About these data: all values are estimated by a machine-learned model of the named method and are neither calculated nor measured. Some random noise has been added.

The energy of segregation (dopant at the optimal interface site minus dopant in the semiconductor) that surrogate DFT (r2SCAN) assigns to substitutional indium on the Si site at the junction of ScNiGa2 and Si(001) (remark: an idealized interface) is about -1.4 eV.
Question: For interstitial Mo next to interstitial Ni in α-Al2O3 (R-3c), what is the complex binding energy (neutral defects, positive if bound) in surrogate hybrid DFT (HSE06)? Answer: 1.28 eV.
If you need the association energy (neutral defects, energy cost of separating the pair) for a W–W defect pair (W_Ge–W_i) in quartz-type germanium(IV) oxide, surrogate hybrid DFT (HSE06) gives about 2.33 eV.
Applied to the O-Be pair (O_{i}–Be_{Si}) in diamond cubic Si, surrogate hybrid DFT (HSE06) gives the pairing energy for neutral defects (energy cost of separating the pair) as 1.07 eV.
